Approximate values: calculated results with some random noise added.

The approximate DFT (r2SCAN) highest solute-jump saddle-point energy Esp for copper-vacancy-assisted migration of copper-site zinc in fcc Cu (Fm-3m) is 0.56 eV.
The approximate hybrid DFT (HSE06) shift of the VBO and CBO (In₀.₂₅Ga₀.₇₅N − GaN) for zinc sitting on gallium or indium sites where the In₀.₂₅Ga₀.₇₅N layer meets the underlying GaN(0001) (2.85·10¹⁴ at./cm²) is about 0.1 eV.
Checked the approximate hybrid DFT (HSE06) association energy for C_Al[3-] + Si_Al[1+] ⇌ (C_Al-Si_Al)[2-] (energy released on pairing) for the carbon-silicon pair (C_Al–Si_Al) in corundum (Al₂O₃) (remark: C_Al–Si_Al(-2) has rearranged away from the named sites; the host may rearrange around C_Al–Si_Al(-2); the host may rearrange around C_Al(-3)) and got about 2.1 eV.
For a system consisting of cadmium sitting on aluminum or gallium sites where the Al₀.₂₅Ga₀.₇₅As layer meets the underlying GaAs(001) (1.56·10¹⁴ at./cm²), the approximate DFT (r2SCAN) segregation energy from bulk Al₀.₂₅Ga₀.₇₅As is -0.04 eV.
The band offset shift (Si₀.₇₅Ge₀.₂₅ − Si) for O in an interfacial interstitial site of the Si₀.₇₅Ge₀.₂₅/Si(001) heterostructure (0.84·10¹⁴ at./cm²) (remark: the alloy is an ordered stand-in; a nearly equal site gives another shift), according to approximate DFT (r2SCAN), is about 0.01 eV.
The approximate DFT (r2SCAN) value of the upper limit of the migration energy for three-dimensional diffusion for oxygen-vacancy-assisted migration of oxygen-site sulfur in polar orthorhombic HfO₂ (Pca2₁, neutral charge state) (remark: At the highest saddle the closed shell isn't the lowest electronic state) is about 2.91 eV.
When Pm-3m ScPt(110) on I-42d ZnSnAs2(110) (remark: this method failed a lab check: a barrier's change between two metals on one substrate) is treated with approximate r²SCAN+rVV10 with HSE06 band edges, the Schottky barrier Φn is -0.2 eV.
